Estimates for ideal, clean interfaces

trigonal La2O2S(01-11) with a trigonal MgI2(01-11) overlayer / estimated r2SCAN+rVV10 / work per unit area to separate the interface into two free surfaces: 0.95 J/m2
monoclinic ZrS3(001) with a cubic Pd16S7(110) overlayer / estimated r2SCAN+rVV10 (remark: this method failed a lab check: work of separation) / work per unit area to separate the interface into two free surfaces: 1.16 J/m2